Compound & Space group & Theory & Birefringence at 589 nm \\
\hline
HgPbRb2O4 & C2 & ML-r2SCAN shifted to the HSE06 gap & 0.3 \\
PtPdNi2K2F10 & P4/n & ML-r2SCAN+U shifted to the HSE06 gap & 0.07 \\